# A fitted model's guesses for materials that may not exist

ML-HSE06 run on CsCu3TiSe4 (P-62m) finished: predicted band gap = 2.2 eV
ML-HSE06 run on Sr15V9Fe2AgO38 (Imm2) finished: predicted band gap = 0.7 eV
ML-HSE06 run on Ta2RhS5 (Cmcm) finished: predicted band gap = 0.0 eV
ML-DD-RSH-CAM with spin-orbit coupling run on CaY4RhS9 (Cm) finished: predicted band gap = 1.2 eV
ML-HSE06 run on RbTlBiF6 (P21/c) finished: predicted band gap = 3.2 eV
ML-HSE06 run on Rb3Bi3SnS8 (R-3m) finished: predicted band gap = 2.0 eV
ML-HSE06 run on CaAgAs (Pnma) finished: predicted band gap = 0.4 eV
ML-DD-r²SCANH with spin-orbit coupling run on LaInO3 (Pnma) finished: predicted band gap = 5.2 eV